triclinic KNaFe<sub>4</sub>Mo<sub>4</sub>H<sub>6</sub>O<sub>20</sub> (space group #2)
functional: ML-hybrid DFT (HSE06)
high-frequency dielectric constant ε<sub>∞</sub>: 3.31